# Values estimated by a neural network for known or invented materials (not calculations)

formula; space group; case; theory; remark; result
Ca₃Pt₇B₂; P6₃/mmc; -; ML-r²SCAN; -; bulk modulus 157 GPa
La₂BiRhO₆; P2₁/c; -; ML-r²SCAN; -; estimated VBM–CBM gap 1.41 eV
LaMg₄Ag; P6̄2m; -; ML-r²SCAN; -; Drude plasma energy ħΩ_p 3.24 eV
Co₂B; I4/mcm; -; ML-r2SCAN, quasi-harmonic to first order; -; mean linear thermal expansion coefficient at 300 K from r2SCAN 9.7 ×10⁻⁶ K⁻¹
Th₂In(110) slab; I4/mcm; -; ML-r²SCAN; -; work function Φ 3.23 eV
Sr2SiS4; P21/m; Sr on S's site; ML-HSE06; further charges may be stable; (0/-) acceptor level above the valence band 3.32 eV
Rh(111) on an antifluorite-structured Na₂O(110) substrate; -; -; ML-r2SCAN+rVV10 with HSE06 band edges; -; Schottky barrier to the conduction band 1.14 eV
Pnnm PtO2(010) on F-43m AlAs(110); -; -; ML-r2SCAN+rVV10; this method failed a lab check; work of interfacial separation 3.23 J m⁻²
ScHf₂Sb; Cmcm; -; ML-r2SCAN+rVV10; -; shear modulus μ 51 GPa
Li5W3O11(OH); P-1; Nb on W's site; ML-r2SCAN with HSE06 band edges; further charges may be stable; (0/-) acceptor level above the valence band 1.99 eV
NaCaCeF₆; P3; -; ML-HSE06; -; high-frequency dielectric constant ε∞ 2.31
a-(SiO₂)₀.₇₁₃(Al₂O₃)₀.₀₉₂(MgO)₀.₁₃₈(La₂O₃)₀.₀₅₇; -; -; ML-HSE06; a learned potential made the glass; estimated band gap including tail states 5.65 eV
a-In₂₁Se₄₅S₃₄ (at.%); -; -; ML-r2SCAN with HSE06's shift; "a learned potential made the glass; this method failed a lab check"; estimated optical band gap (Tauc) 1.44 eV
PtRh₅S₈; F4̄3m; -; ML-r2SCAN+rVV10; -; estimated VBM–CBM gap 0.00 eV
Li₅Y₄Si₄O₁₆F; I4̄; -; ML-r²SCAN; -; effective mass of holes 9.9 m_e
a-Hf₀.₆Y₀.₃₄Si₀.₀₆O₁.₅₇N₀.₁₇; -; -; ML-r2SCAN+rVV10; a learned potential made the glass; energy of formation -3.52 eV per atom